Estimated by a model fitted to DFT

{"formula": "P-3m1 Ni2In3(01-11) on Pm-3m ThTe(110)", "xc": "ML-estimated r2SCAN+rVV10", "work of separation [J/m²]": 1.74}
{"formula": "ScGe2(010) (Cmcm) on a NdPt2(100) (Fd-3m) substrate", "xc": "ML-estimated r2SCAN+rVV10", "work of separation [J/m²]": 3.35}
{"formula": "Si2N2O(110)–Sb(0001) interface", "xc": "ML-estimated r2SCAN+rVV10", "remark": "this method failed its lab check", "work of separation [J/m²]": 0.65}
{"formula": "TaB(101)–Rh(111) interface", "xc": "ML-estimated r2SCAN+rVV10", "remark": "this method has passed no lab check, and failed one on pairs that react", "work of separation [J/m²]": 4.73}
{"formula": "Pd(110) (Fm-3m) on a SrTiO3(100) (Pm-3m) substrate", "xc": "ML-estimated r2SCAN+rVV10", "remark": "this method failed a lab check: work of separation", "work of separation [J/m²]": 1.71}
{"formula": "NiSb(10-11) (P63/mmc) on a SiS2(010) (Ibam) substrate", "xc": "ML-estimated r2SCAN+rVV10", "remark": "this method failed a lab check: work of separation", "work of separation [J/m²]": 0.7}
{"formula": "CaF2(111) (Fm-3m) on a NaInS2(10-11) (R-3m) substrate", "xc": "ML-estimated r2SCAN+rVV10", "work of separation [J/m²]": 0.4}
{"formula": "W5Si3(100) (I4/mcm) on a ZrC(100) (Fm-3m) substrate", "xc": "ML-estimated r2SCAN+rVV10", "work of separation [J/m²]": 3.36}
{"formula": "ScS(100) (Fm-3m) on an Al2TiO5(010) (Cmcm) substrate", "xc": "ML-estimated r2SCAN+rVV10", "remark": "this method failed a lab check: work of separation", "work of separation [J/m²]": 1.17}
{"formula": "NiTe2(0001) (P-3m1) on a SrAg5(0001) (P6/mmm) substrate", "xc": "ML-estimated r2SCAN+rVV10", "work of separation [J/m²]": 1.3}
{"formula": "Al-terminated LiAlO2(101)–CoAl(110) interface", "xc": "ML-estimated r2SCAN+rVV10", "remark": "this method failed a lab check: a work of adhesion's change between two substrates", "work of separation [J/m²]": 1.59}
{"formula": "P4/mmm MnPt(001) on Pm-3m TiTc(100)", "xc": "ML-estimated r2SCAN+rVV10", "work of separation [J/m²]": 4.75}